Crystal  Space group  Case  Theory  Migration barrier [eV]
K2LiAsO4  P21  O migration by the vacancy mechanism, charge: -2, path: the easiest  ML-r²SCAN on a learned potential's paths  0.5
AgGaHg2Se4  I-42m  silver vacancy diffusion, ion charge: 1, path: the easiest  ML-r²SCAN on a learned potential's paths  0.9
GeHfNi  Pnma  germanium vacancy diffusion, path: the easiest  ML-r²SCAN on a learned potential's paths  1.9
Ho3TaB7  Cmcm  B migration by the interstitial mechanism, path: the easiest  ML-r²SCAN on a learned potential's paths  0.3